# Machine-learning estimates for real and hypothetical materials (not simulated directly)

- ZrV2O6 in Pmn21: ML-r2SCAN+U, with HSE06's ε∞ total (electronic + ionic) dielectric constant 53.0